Task: estimate the ML-r2SCAN+rVV10 result for amorphous 82.9ZrO2-7.7Y2O3-6.6SrO-2.8Nb2O5 (mol%) (remark: a learned potential made the glass).
Answer: energy of formation ΔEf -3.7 eV atom⁻¹